Surrogate-model predictions

[ML-estimated r2SCAN+rVV10] Ca-terminated CaZrO3(010) (orthorhombic perovskite type) covered by V(110) (remark: this method failed a lab check: a work of adhesion's change between two substrates): interfacial cleavage energy = 1.61 J/m²
[ML-estimated r2SCAN+rVV10] cubic ThN(100)/cubic LaNi2(111) stack: work of separation (WoS) = 1.89 J/m²
[ML-estimated r2SCAN+rVV10] Pm-3m NdCd(110) on Fm-3m LiI(110) (remark: this method failed a lab check: work of separation): work of separation (WoS) = 0.54 J/m²
[ML-estimated r2SCAN+rVV10] P4/mmm CoPt(101) on Fm-3m BaO(100) (remark: this method failed a lab check: work of separation): work of separation (WoS) = 0.89 J/m²
[ML-estimated r2SCAN+rVV10] monoclinic NbSb2(20-1)/face-centered cubic Pb(111) stack: work of separation (WoS) = 1.05 J/m²
[ML-estimated r2SCAN+rVV10] B2O3(01−11) (trigonal boria type) covered by Pb(001) (remark: this method failed a lab check: a work of adhesion's change between two substrates): interfacial cleavage energy = 0.26 J/m²
[ML-estimated r2SCAN+rVV10] trigonal Er2O2Se(0001)/hexagonal WS2(0001) stack: work of separation (WoS) = 0.38 J/m²
[ML-estimated r2SCAN+rVV10] face-centered cubic Pt(111)/B2 NdCd(110) stack: work of separation (WoS) = 4.01 J/m²
[ML-estimated r2SCAN+rVV10] Chevrel-phase Mo3Te4(10-11)/tetragonal SnO2(110) stack (remark: this method failed a lab check: work of separation): work of separation (WoS) = 0.56 J/m²
[ML-estimated r2SCAN+rVV10] orthorhombic Zr2Se(110)/hexagonal CdS(11-20) stack (remark: this method failed a lab check: work of separation): work of separation (WoS) = 2.16 J/m²
[ML-estimated r2SCAN+rVV10] hexagonal ZrNi3(10-10)/tetragonal CdSiAs2(110) stack (remark: this method failed a lab check: work of separation): work of separation (WoS) = 2.93 J/m²
[ML-estimated r2SCAN+rVV10] tetragonal FePt(101)/tetragonal CuInSe2(110) stack (remark: this method failed a lab check: work of separation): work of separation (WoS) = 1.42 J/m²
[ML-estimated r2SCAN+rVV10] monoclinic SrGa4O7(100)/tetragonal SnO2(101) stack: work of separation (WoS) = 2.22 J/m²
[ML-estimated r2SCAN+rVV10] L12 TmIn3(110)/cubic NbC(100) stack: work of separation (WoS) = 1.71 J/m²
[ML-estimated r2SCAN+rVV10] MoSi2(110) (molybdenum disilicide type) covered by Cu(001) (remark: this method has passed no lab check, and failed one on pairs that react): interfacial cleavage energy = 3.32 J/m²
[ML-estimated r2SCAN+rVV10] cubic ScSe(100)/CsCl-type TbMg(110) stack: work of separation (WoS) = 1.35 J/m²
[ML-estimated r2SCAN+rVV10] NaCl-type HgPo(110)/monoclinic CuAl(11-2) stack: work of separation (WoS) = 1.79 J/m²
[ML-estimated r2SCAN+rVV10] Cmc21 Sr2Nb2O7(010) on Fd-3m Si(110): work of separation (WoS) = 1.25 J/m²
[ML-estimated r2SCAN+rVV10] MAX-phase V2GaC(10-10)/inverse perovskite Ti3InN(110) stack: work of separation (WoS) = 3.55 J/m²
[ML-estimated r2SCAN+rVV10] C2/m Ni3Sn4(001) on Fd-3m LaRu2(100): work of separation (WoS) = 2.7 J/m²
[ML-estimated r2SCAN+rVV10] tetragonal Na2HgO2(001)/kesterite-type Cu2ZnSnS4(001) stack: work of separation (WoS) = 0.78 J/m²
[ML-estimated r2SCAN+rVV10] I-42m Cu2HgSiTe4(001) on P-4m2 InGaAs2(001) [zincblende (100)]: work of separation (WoS) = 0.89 J/m²
[ML-estimated r2SCAN+rVV10] orthorhombic Si2N2O(010)/orthorhombic Ca3VN3(010) stack: work of separation (WoS) = 2.61 J/m²
[ML-estimated r2SCAN+rVV10] orthorhombic AuSn4(001)/tetragonal TiAl(001) stack: work of separation (WoS) = 3.27 J/m²